Estimated by a model fitted to DFT

At the ML-predicted r²SCAN+rVV10 level, the cubic TiW (100) [bcc (100)]/half-Heusler YPtSb (100) interface (remark: this method failed a lab check: work of separation) shows a work of separation per unit area of 2.83 J m⁻².

According to ML-predicted r²SCAN+rVV10, the hcp Lu (10-10)/rhombohedral Sr3P2O8 (01-15) interface (remark: this method failed a lab check: work of separation) has a work of separation per unit area of 1.45 J m⁻².

According to ML-predicted r²SCAN+rVV10, the rhombohedral B13C2 (0001)/cubic YH2 (111) interface has a work of separation per unit area of 2.49 J m⁻².

According to ML-predicted r²SCAN+rVV10, the cubic HfRu (110)/tetragonal ZnF2 (110) interface (remark: this method failed a lab check: work of separation) has a work of separation per unit area of 1.61 J m⁻².